Estimated by a model fitted to DFT

Task: estimate the estimated r2SCAN+rVV10 result for hexagonal Sc<sub>5</sub>Ge<sub>3</sub>(10-11)/hexagonal Zr<sub>5</sub>Si<sub>3</sub>(10-11).
Answer: work of separation per unit area 3.16 J m-2

Q: What does estimated r2SCAN+rVV10 give for P-6m2 MoP(0001) on P42/mnm SnO2(101) (remark: this method failed a lab check: work of separation)?
A: The work of separation per unit area is 3.76 J m-2.

Q: What does estimated r2SCAN+rVV10 give for hexagonal Ti<sub>3</sub>Al(0001)/cubic Na<sub>2</sub>O(111) (remark: this method failed a lab check: work of separation)?
A: The work of separation per unit area is 0.55 J m-2.

Q: What does estimated r2SCAN+rVV10 give for monoclinic AlNbO<sub>4</sub>(110)/cubic ZnTe(110)?
A: The work of separation per unit area is 0.47 J m-2.

Q: What does estimated r2SCAN+rVV10 give for hexagonal YbSi<sub>2</sub>(11-21)/cubic SrHg(100)?
A: The work of separation per unit area is 1.7 J m-2.

Task: estimate the estimated r2SCAN+rVV10 result for Fm-3m ThGe(100) on I-4 ZnGa2Te4(001) (remark: this method failed a lab check: work of separation).
Answer: work of separation per unit area 1.37 J m-2

Task: estimate the estimated r2SCAN+rVV10 result for cubic Be<sub>2</sub>C(111)/orthorhombic Sr<sub>2</sub>PdO<sub>3</sub>(001).
Answer: work of separation per unit area 1.18 J m-2

Task: estimate the estimated r2SCAN+rVV10 result for Zn(0001) deposited on N-terminated Ta<sub>2</sub>N(−12−11) (remark: this method has passed no lab check, and failed one on pairs that react).
Answer: interface separation energy 2.08 J m-2